a-Th17Zn15Ag3Te65 / ML-r2SCAN+rVV10 (remark: a learned potential made the glass) / tensile modulus: 31.9 GPa
YSeF (space group P21/m), Cl on Se's site, in the growth that favours it most / ML-r2SCAN with HSE06 band edges (remark: further charges may be stable) / E_form (EF at midgap): -0.44 eV